Values estimated by a neural network for real and hypothetical materials (not first-principles results)

Task: estimate the ML-r²SCAN result for Pa<sub>3</sub>Al (space group #221).
Answer: lowest-energy plasmon 14.9 eV